Machine-learning estimates (not first-principles results).

We ran ML-r²SCAN on a KGa$_{2}$Ge(001) slab (No. 129) and found that its meta-GGA (r2SCAN) adsorption energy for *O is -0.08 eV. When a Ta$_{2}$AlC(01-15) slab (No. 166) is calculated with ML-r²SCAN, the specific surface energy is 2.17 J m⁻². We ran ML-r2SCAN+rVV10 with HSE06 band edges on RbO(001) (Immm) on a Ge(110) (Fd-3m) substrate and found that its valence band offset E$_{v}$(RbO) − E$_{v}$(Ge) is -0.80 eV. When a Hf$_{8}$CN$_{4}$(0001) slab (No. 166) is calculated with ML-RPBE, the H adsorption energy (RPBE) is -1.17 eV. When amorphous Fe$_{41}$Ta$_{25}$C$_{27}$H$_{7}$ (at.%, ρ = 2.328 g/cm³) is calculated with ML-r2SCAN+rVV10 (remark: a learned potential made the glass), the Young's modulus (Y) is 209 GPa. When RbRuPbF$_{6}$ (No. 2) is calculated with ML-HSE06, the estimated band gap is 2.62 eV. When Ge$_{2}$Te$_{3}$ (No. 12) is calculated with ML-r2SCAN+rVV10 (remark: without LO-TO splitting), the ω$_{max}$(Γ) is 268 1/cm. When PAgBi (No. 216) is calculated with ML-PBEsol + SOC, the intrinsic resistivity at 300 K is 34.3 μΩ-cm. We ran ML-r²SCAN on amorphous Hf55Co29Zn16 oxide (remark: a learned potential made the glass) and found that its static dielectric constant is 17.8. When Pm-3m Ca3PN(110) on R-3m Sb2Te2Se(0001) is calculated with ML-r2SCAN+rVV10 with HSE06 band edges, the valence band offset E$_{v}$(Ca$_{3}$PN) − E$_{v}$(Sb$_{2}$Te$_{2}$Se) is 0.56 eV. When MgCdPdO4 (Imma) is calculated with ML-r²SCAN, the electronic dielectric constant is 5.77. When RbY$_{2}$MoS$_{5}$ (No. 12) (at a temperature of 300 K) is calculated with ML-r2SCAN+rVV10, the lattice thermal conductivity κ$_{pure}$ of isotopically pure material is 2.30 W/m·K. We ran ML-HSE06 on N on Te's site in Zn2Sn8Te2Se7S (P-1) (remark: further charges may be stable) and found that its acceptor level (0/-) above E$_{v}$ is 0.00 eV. When KCaRhCl$_{6}$ (No. 38) is calculated with ML-r2SCAN+rVV10, the m$_{h}$ is 7.6 m_0. We ran ML-HSE06 on BaRaCaSeO$_{6}$ (No. 225) and found that its estimated band gap is 4.04 eV. When K2NaSb (F-43m) is calculated with ML-r2SCAN+rVV10, the formation energy from the elements is -0.56 eV per atom. We ran ML-r²SCAN on the interface between RhGa and GaP(001) and found that its energy per unit interface area is 1.06 J m⁻². When rubidium-site barium in Rb$_{3}$Cu$_{3}$P$_{2}$S$_{8}$ (No. 1) (defect formation energy minimized over growth conditions) is calculated with ML-r2SCAN with HSE06 band edges (remark: further charges may be stable), the formation energy (E$_{F}$ = E$_{g}$/2) is 1.07 eV. When ordered SnTe$_{0.5}$S$_{0.5}$ (No. 123) is calculated with ML-HSE06, the estimated band gap is 0.00 eV. We ran ML-r²SCAN on La$_{2}$O$_{2}$(CN$_{2}$) (No. 71) and found that its G-modulus is 23.3 GPa. We ran ML-r²SCAN on a neutral vacant copper site in Rh$_{8}$Cu$_{5}$B$_{4}$ (No. 65) (Cu-rich growth conditions) and found that its ΔE$_{f}$ is 1.09 eV. We ran ML-r2SCAN+rVV10 on the Ta$_{3}$SI$_{7}$ homobilayer (remark: this method failed a lab check) and found that its W$_{sep}$ is 0.262 J m⁻². We ran ML-HSE06 on Sr$_{4}$Ti$_{2}$Tl$_{2}$Pt$_{5}$ (No. 174) and found that its estimated band gap is 0.00 eV. When a ZrPdCuAl(10-10) slab (No. 187) is calculated with an ML model of the study of adsorption in HSE06 (starting from r2SCAN's structures), the HSE06-calculated fluorine adsorption energy ΔE_F is -2.33 eV.